Approximate values from a learned model

When niobium in aluminum at 800 K is calculated with ML-r²SCAN, the ΔG_seg (bulk → GB) is -0.36 eV.

When monoclinic intermetallic MgSc3Co2Sn4 (C2/c) is calculated with ML-r²SCAN, the compression modulus is 78 GPa.

We ran ML-r²SCAN+rVV10 with HSE06 band edges on F_{O} in triclinic BaAg2SnSeO3 (P1) (growth conditions giving the lowest defect formation energy) (remark: further charges may be stable) and found that its formation energy for E_F in the middle of the band gap is 1.40 eV.

We ran ML-r²SCAN+U on orthorhombic KRuO(AsO4) (P2_12_12_1) and found that its compression modulus is 62 GPa.

When Zn(0001) on La2SiO5(100) (X1 oxyorthosilicate structure) is calculated with ML-r²SCAN+rVV10 with HSE06 band edges, the E_c − E_F at the interface is 2.53 eV.

When amorphous Ni69Hf31 oxide is calculated with ML-r²SCAN+rVV10 (remark: a learned potential made the glass), the tensile modulus is 122 GPa.

When trigonal Nb3SCl6Br (P3m1) is calculated with ML-r²SCAN+rVV10, the conduction-band effective mass is 3.9 m_0.

We ran ML-r²SCAN on orthorhombic intermetallic Y2ScIn (Imm2) and found that its ΔE_f is -0.32 eV atom⁻¹.

When Zn0.64Hf0.36O1.36 glass is calculated with ML-r²SCAN+rVV10 (remark: a learned potential made the glass), the formation energy E_f is -2.51 eV atom⁻¹.

When rhombohedral BaCd(CO3)2 (R-3) is calculated with ML-HSE, the predicted band gap is 5.33 eV.

When Zr18VC3 (Cmmm) is calculated with ML-r²SCAN, the electrical resistivity at 300 K is 139 μΩ-cm.

We ran ML-r²SCAN+rVV10 with HSE06 band edges on the Ru(10-11)/phosphorene monolayer contact (remark: this method failed a lab check) and found that its E_c − E_F at the interface is 0.55 eV.

When FeSiS3 in bilayer form is calculated with ML-r²SCAN+rVV10 (remark: this method failed a lab check), the W_sep is 0.271 J/m^2.

When Li on Cu's site in Li3Al8Cu3S14 (R-3) is calculated with ML-HSE (remark: further charges may be stable), the (+/0) donor level above the valence band is 0.13 eV.

We ran ML-r²SCAN+D3 on As22Sb13Se65 glass (remark: a learned potential made the glass) and found that its predicted energy gap excluding band tails is 1.48 eV.

When a W3Ca gate on HfO2, with 7 interfacial O atoms per nm² is calculated with ML-r²SCAN (remark: a learned potential made the glass), the unrelaxed work of adhesion is 2.82 J/m^2.

We ran ML-r²SCAN+rVV10 on trigonal intermetallic La3Pd4Tl7 (P31m) and found that its predicted band gap is 0.00 eV.

When tetragonal Ba3Y2Ge5O15 (I-42d) is calculated with ML-r²SCAN (remark: without LO-TO splitting), the highest phonon wavenumber at q = 0 (without LO–TO splitting) is 835 1/cm.

We ran ML-r²SCAN on neutral V_{O} in cubic strontium zinc titanium oxide (Sr4ZnTi3O12) (Im-3m) (O-rich regime) and found that its formation energy E_f is -0.38 eV.

When Ca_{i} in cubic calcium stannate (Pm-3m) is calculated with ML-r²SCAN with HSE06 band edges (remark: further charges may be stable), the (+/0) donor level above the valence band is 3.66 eV.

When Sb(0001) on top of Mo2N(100) (anti-anatase structure) is calculated with ML-r²SCAN+rVV10 (remark: this method failed a lab check), the ideal work of separation is 1.43 J/m^2.

When In7CuSn3Sb2S12 (P-1) is calculated with ML-r²SCAN+rVV10, the predicted band gap is 0.76 eV.

We ran ML-r²SCAN on rhombohedral barium magnesium fluoride (Ba6MgF14) (R-3) and found that its compression modulus is 58 GPa.

We ran ML-r²SCAN on monoclinic Ca6SnAs3RhF10 (C2/c) (remark: without LO-TO splitting) and found that its highest phonon wavenumber at q = 0 (without LO–TO splitting) is 459 1/cm.

We ran ML-HSE on tetragonal intermetallic Pt9Zn2In (P4/mmm) and found that its predicted band gap is 0.00 eV.

We ran ML-r²SCAN on amorphous SiO2/HfO2 with a dipole layer of Tb oxide (3.6×10¹⁴ cations/cm²) (remark: a learned potential made the glass; this method failed a lab check; the HfO2 is largely crystalline) and found that its gate threshold voltage shift is -0.410 V.

We ran ML-r²SCAN on amorphous Ni49Ti40Nb7Zr4 (remark: a learned potential made the glass) and found that its mass density (ρ) is 6.91 g/cm^3.

When SnO2(100) (P4_2/mnm) with a Co(111) (Fm-3m) overlayer, coincidence cell 2 is calculated with ML-r²SCAN+rVV10 (remark: this method failed a lab check), the ideal work of separation is 2.08 J/m^2.

When rhombohedral Sc3TeO6 (R-3) is calculated with ML-r²SCAN+U+rVV10, the shear elastic modulus is 62 GPa.

We ran ML-r²SCAN on the (11-21) facet of trigonal CaZnP2O7 (P3m1) and found that its E_surf is 0.78 J/m^2.

We ran ML-HSE06+SOC on the GaAs1−xPx (x = 0.875)/InxGa1−xP (x = 0.375) heterojunction grown on GaAs(110) (remark: this method failed a lab check) and found that its valence band offset ΔE_v (positive if lower in In0.375Ga0.625P) is 0.16 eV.

When the (1 0 -1) facet of monoclinic intermetallic Er2Lu2Sn4Pt (Pm) is calculated with ML-r²SCAN, the E_surf is 0.96 J/m^2.